Estimates for ideal, clean interfaces

ML-estimated r2SCAN+rVV10 run on Im-3m Fe(110) on Cmc21 Ag5SbS4(110) (remark: this method failed a lab check: work of separation) finished: work of separation (WoS) = 2.36 J/m2